Machine-learning estimates, not calculations

{"formula": "Sr3SiO (100) on a ZnAl2S4 (110) substrate", "xc": "ML-predicted r²SCAN+rVV10", "ideal work of separation (W_sep) [J/m^2]": 1.36}
{"formula": "Bi4Se3 (0001) on a cubic ZnS (111)B substrate", "xc": "ML-predicted r²SCAN+rVV10", "remark": "this method failed a lab check: work of separation", "ideal work of separation (W_sep) [J/m^2]": 0.47}
{"formula": "HoHg (111) on a TbNiSb (100) substrate", "xc": "ML-predicted r²SCAN+rVV10", "remark": "this method failed a lab check: work of separation", "ideal work of separation (W_sep) [J/m^2]": 2.42}
{"formula": "Y4C5 (010) on a K (110) substrate", "xc": "ML-predicted r²SCAN+rVV10", "ideal work of separation (W_sep) [J/m^2]": 0.85}
{"formula": "TiRu (110) on a LaCuO3 (11-20) substrate", "xc": "ML-predicted r²SCAN+rVV10", "ideal work of separation (W_sep) [J/m^2]": 5.19}
{"formula": "Ni2Si (100) on a Pt3Ge2 (100) substrate", "xc": "ML-predicted r²SCAN+rVV10", "ideal work of separation (W_sep) [J/m^2]": 3.54}
{"formula": "Pnma PdSi(011) on P4/nmm LaOF(101)", "xc": "ML-predicted r²SCAN+rVV10", "remark": "this method failed a lab check: work of separation", "ideal work of separation (W_sep) [J/m^2]": 1.1}
{"formula": "I41/amd Sn(110) on P6/mmm NbB2(0001)", "xc": "ML-predicted r²SCAN+rVV10", "ideal work of separation (W_sep) [J/m^2]": 3.4}
{"formula": "FeNi (001) on a RbF (100) substrate", "xc": "ML-predicted r²SCAN+rVV10", "remark": "this method failed a lab check: work of separation", "ideal work of separation (W_sep) [J/m^2]": 0.44}
{"formula": "Dy (10-10) on a hexagonal YSi2 (10-10) substrate", "xc": "ML-predicted r²SCAN+rVV10", "ideal work of separation (W_sep) [J/m^2]": 2.59}
{"formula": "NaBr (110) on a CdTe (110) substrate", "xc": "ML-predicted r²SCAN+rVV10", "ideal work of separation (W_sep) [J/m^2]": 0.2}
{"formula": "Pt (110) on a ThRh3 (100) substrate", "xc": "ML-predicted r²SCAN+rVV10", "ideal work of separation (W_sep) [J/m^2]": 4.7}
{"formula": "P-3m1 Co2AlSi2(0001) on I4/mcm W5Si3(110)", "xc": "ML-predicted r²SCAN+rVV10", "ideal work of separation (W_sep) [J/m^2]": 3.64}
{"formula": "Pt2Si3 (0001) on a SrZrN2 (10-14) substrate", "xc": "ML-predicted r²SCAN+rVV10", "remark": "this method failed a lab check: work of separation", "ideal work of separation (W_sep) [J/m^2]": 1.88}
{"formula": "Ti2N (110) on a PbS (100) substrate", "xc": "ML-predicted r²SCAN+rVV10", "remark": "this method failed a lab check: work of separation", "ideal work of separation (W_sep) [J/m^2]": 3.49}
{"formula": "Ni3Se2 (11-20) on a Pb (111) substrate", "xc": "ML-predicted r²SCAN+rVV10", "ideal work of separation (W_sep) [J/m^2]": 1.95}